Compound  Symmetry  Theory  Result
titanium nitride (Ti10N9)  P6_3/mmc  ML-DFT-r2SCAN  ħω_p 2.76 eV
yttrium zinc silicide (Y2Zn2Si)  Immm  ML-DFT-r2SCAN  ħω_p 3.71 eV
Nb4GaCuSi2Se9  Amm2  ML-DFT-r2SCAN  ħω_p 1.36 eV
potassium sodium chromium selenide (K2Na4Cr9Se9)  Amm2  ML-DFT-r2SCAN  ħω_p 0.81 eV
lanthanum platinum telluride (La2PtTe)  P6_3/mmc  ML-r²SCAN+rVV10  ħω_p 2.03 eV
Li-Ir-Cu compound Li2IrCu  P4/mmm  ML-DFT-r2SCAN  ħω_p 6.40 eV
ZrVCu4AsPd  P4mm  ML-r²SCAN, from the Fermi surface  mean free-carrier plasma frequency ωpl 2.63 eV
Ba2PdHgGa6  R-3m  ML-DFT-r2SCAN  ħω_p 3.28 eV
Pd-Zn-Bi compound Pd4ZnBi5  C2/m  ML-DFT-r2SCAN  ħω_p 4.18 eV
Ti8Zn4CoIr3  Cm  ML-DFT-r2SCAN  ħω_p 1.74 eV
La-Rh-Sn compound La6RhSn2  P-62m  ML-r²SCAN, from the Fermi surface  mean free-carrier plasma frequency ωpl 1.87 eV
yttrium zirconium cobalt antimonide (Y3Zr3CoSb2)  P3m1  ML-DFT-r2SCAN  ħω_p 2.15 eV
Ta-Fe-Co compound TaFeCo  Imma  ML-DFT-r2SCAN  ħω_p 3.44 eV
Nb-Au-Fe compound NbAu2Fe  F-43m  ML-DFT-r2SCAN  ħω_p 3.88 eV
La5Ga10Cu5Pt3Au2  P4/nmm  ML-DFT-r2SCAN  ħω_p 4.08 eV
Nb-Co-Ir-Pt compound Nb10Co6Ir3Pt4  I2_12_12_1  ML-DFT-r2SCAN  ħω_p 2.41 eV
barium yttrium silver silicide (BaYAgSi3)  Fmmm  ML-DFT-r2SCAN  ħω_p 2.79 eV
Ba9Al2Cd2Au14  R3m  ML-DFT-r2SCAN  ħω_p 2.42 eV
BaNi2SbN  Cmcm  ML-DFT-r2SCAN  ħω_p 2.78 eV
Y2MgRh  Cmcm  ML-DFT-r2SCAN  ħω_p 3.17 eV
Fe-Rh-Al compound Fe4RhAl5  I-42m  ML-DFT-r2SCAN  ħω_p 2.55 eV
bismuth tantalum oxide (BiTa2O6)  R-3  ML-DFT-r2SCAN  ħω_p 1.71 eV
thulium hafnium indium sulfide (Tm3Hf4InS2)  R-3  ML-DFT-r2SCAN  ħω_p 2.30 eV
Ca4Zn2FeMoRh4  Amm2  ML-DFT-r2SCAN  ħω_p 2.27 eV